Machine-learning estimates, not calculations

{"formula": "tetragonal Nb3B2(110) deposited on cubic RuTe2(110)", "xc": "estimated r2SCAN+rVV10", "remark": "this method failed a lab check: work of separation", "interfacial work of separation [J/m²]": 3.62}